hexagonal GaSrLa3Se7 (P63, #173); ML-r2SCAN+rVV10 shifted to the HSE06 gap; index of refraction at 589 nm for light polarized perpendicular to the c-axis: 2.8